Estimates, from a fitted model

Columns: ML-estimated band-gap energy [eV]; ML-estimated formation enthalpy [eV/atom]; ML-estimated Debye temperature Θ_D [K]; ML-estimated volume per atom [Å³ per atom]; ML-estimated melting point [kelvin]
MnAg2O2: 1.4 -0.98 244 13.4 1295
SbBrO: 3.0 -1.13 173 23 663
CaIr₀.₄Rh₀.₆O₃: 0.30 -1.98 422 11.3 1684
Bi₀.₉₇Sb₀.₀₃OF: 3.7 -1.85 228 14.7 1073
Co₂P₂Se₃O₁₃: 3.8 -1.53 390 12.5 986
Ba2NiRhO6: 0.44 -1.91 311 13.5 1565
cubic Cd₀.₆Zn₂.₄N₂ [Ia3̄]: 1.1 0.00 386 12.3 1384
La2TlSbSe4: 1.1 -1.48 198 29 1440
Li6Zn2Si6S17: 4.1 -1.10 345 20 1083
cubic SnCu₂O₄ [Fd3̄m]: 2.1 -1.26 429 11.2 1549
TaHg₃Br₁₁: 2.7 -0.74 104 32 514
orthorhombic Sn₂ZnS₃ [Pnma]: 1.6 -0.61 229 23 956
HoNd2BrO4: 4.6 -3.58 308 17.6 2158
NaLi₃Fe₃S₅: 1.0 -1.00 316 17.4 1187
Rb0.6Cs0.4HfAgTe3: 0.73 -0.88 139 32 1241
V₁.₀₆Ti₀.₉₄PO₅: 1.0 -2.75 537 11.6 1531
Cs₂CoSe₂: 2.1 -1.03 132 35 1070
B₅.₅₂N₀.₄₈O: 3.2 -0.80 1268 7.5 2152
FeTe₂O₂(PO₄)₂: 2.9 -1.83 392 12.9 1049
cubic Si₀.₀₂₆Ge₀.₉₆₆Ga₀.₀₀₆Sn₀.₀₀₂ [Fd3̄m]: 0.71 -0.01 360 23 965
KFeC₃N₃: 3.6 -0.11 323 15.9 793
TmCd₃P₃: 1.1 -0.60 274 23 1301
TlTb₉(Zn₂S₉)₂: 2.5 -1.91 268 23 1633
RbTmHfS₄: 2.3 -2.00 224 27 1697
Cs₂CrV₂Se₁₁: 0.9 -0.75 150 29 964
tetragonal BaNa₀.₁Li₁.₉SnSe₄ [I4̄2m]: 2.2 -1.31 206 27 1182
Ba2MnGaTe4: 1.4 -1.25 171 34 1268
RbFeC3N3: 3.6 -0.13 305 16.5 814
In₂Ge₀.₉₇Si₀.₀₃Te₃: 0.70 -0.31 163 31 834
SbS₀.₉Se₀.₁Br: 2.1 -0.47 162 27 646
Nd6CdSi2Se14: 2.0 -1.64 231 25 1490
Sr₀.₈Ba₄.₂V₃O₁₂F: 3.9 -3.15 335 16.8 1755